Formula	Space group	Case	Theory	Remark	Result
Sc2CuBi2Se6	P21/c	-	ML-r2SCAN	-	Drude plasma frequency 1.71 eV
monolayer ZrS2 on NbS2	-	-	ML-r²SCAN+rVV10	-	unrelaxed separation energy per unit area 0.26 J m-2
Zr3Zn2O8	P4_332	-	ML-r²SCANh	-	static k value 14.8
In0.1875Al0.75Ga0.0625As/Zn0.4375Cd0.3125Mg0.25Se interface, pseudomorphic on InP(110)	-	-	ML-HSE06 + spin-orbit coupling	this method failed a lab check	valence band offset ΔEv (positive if lower in the second layer) 0.90 eV
Ga0.8125Al0.1875As/In0.4375Al0.1875Ga0.375As interface, pseudomorphic on GaAs0.875Sb0.125(001)	-	-	ML-HSE06 + spin-orbit coupling	this method failed a lab check	conduction band offset ΔEc (positive if lower in the first layer) -0.27 eV
MnBe2PoO6	Fm-3m	(Mn_Po + Po_Mn) defect complex, charge: 0	ML-r²SCAN+U	-	E_f (close antisite pair) 2.13 eV
C7H7Br2N	P2_1/c	-	ML-r²SCAN+rVV10	-	K0 11.8 GPa
Ag9Rb2K6CsP6	R-3m	-	ML-r²SCAN+rVV10	-	effective mass (holes) 1.26 mₑ
largely disordered AlCu electrode on amorphous HfO2	-	-	ML-r2SCAN	a learned potential made the glass	unrelaxed interfacial separation energy per unit area 2.17 J m-2
Re(0001) [P6_3/mmc] contact on BP(111)B [F-43m]	-	-	ML-r²SCAN+rVV10 with HSE06 band edges	this method failed a lab check	n-type SBH 1.07 eV
Li2TiFeBr6F4	Pnma	-	ML-r2SCAN	without LO-TO splitting	highest phonon wavenumber at q = 0 (without LO–TO splitting) 548 cm⁻¹
Pt2ThLu2S7	P1	-	ML-r2SCAN	-	K0 82 GPa
LaCu2(10-11) [P6/mmm] on top of Ge2As2Te5(0001) [P-3m1]	-	-	ML-r²SCAN+rVV10	this method failed a lab check	work per unit area to separate the interface into two free surfaces 1.52 J m-2
TiGa3/c-BN(001) Schottky contact	-	-	ML-r2SCAN	-	specific interface energy γi 3.49 J m-2
monolayer SnS on Pd(100)	-	-	ML-r²SCAN+rVV10	-	unrelaxed separation energy per unit area 2.48 J m-2
CdSe0.4375S0.5625/In0.5Al0.0625Ga0.4375As0.1875P0.8125 interface, pseudomorphic on GaAs(001)	-	-	ML-HSE06 + spin-orbit coupling	this method failed a lab check	conduction band offset ΔEc (positive if lower in the first layer) 0.71 eV
Pa2ThO7	R-3m	-	ML-HSE06	-	estimated E_gap 4.43 eV
GaMg2NaTe4	I-4	-	ML-r²SCAN+rVV10	-	K0 33.0 GPa
Sr2BPdN5	P4/nmm	-	ML-r2SCAN	-	room-temperature resistivity 51 micro-ohm cm
Ru2As4S9F2	C2/m	-	ML-HSE06+D3	-	formation energy -0.50 eV/atom
Rh6Sn4Ga4In5Zn3Sr2	P-4m2	-	ML-r2SCAN	-	estimated E_gap 0.00 eV
sodium thioarsenate	P-42_1c	neutral Vac_S, S-rich	ML-r²SCAN+rVV10	-	defect formation energy 0.90 eV
P2Te3O11	P21/c	neutral O vacancy, O-rich	ML-r2SCAN	-	defect formation energy 3.09 eV
GaScZn2S5	R3m	(S_Zn + Zn_S) defect complex, charge: 0	ML-r²SCAN+rVV10	-	E_f (close antisite pair) 3.41 eV
Nb(110) on LiTaO3(10−10)	-	-	ML-r²SCAN+rVV10 with HSE06 band edges	-	n-type SBH 0.84 eV
amorphous As38Te52Se10	-	-	ML-HSE06	a learned potential made the glass	estimated E_gap (excl. tail states) 1.41 eV
Mg3Sr3AsP3	P-3	-	ML-r²SCAN+rVV10	-	effective mass (holes) 0.67 mₑ
RhSn/Ge(110) Schottky contact	-	-	ML-r²SCAN with HSE06 band edges	this method failed a lab check	n-type SBH 0.62 eV
LuTlO2	Ibam	-	ML-r2SCAN	-	me* 0.42 mₑ
SiB4Pt2O10	C2/m	-	ML-r²SCAN0	without LO-TO splitting	highest phonon wavenumber at q = 0 (without LO–TO splitting) 1289 cm⁻¹
K5SbO5	C2/m	(001) surface, from the bulk band edges	ML-r2SCAN	-	ionization potential 1.80 eV
a-Ti–Ta–La–Pb–O (15.5 at.% Ti, 7.1 at.% Ta, 6.7 at.% La, 6 at.% Pb and 64.7 at.% O)	-	-	ML-r²SCAN+rVV10	a learned potential made the glass	material density 6.27 g/cm3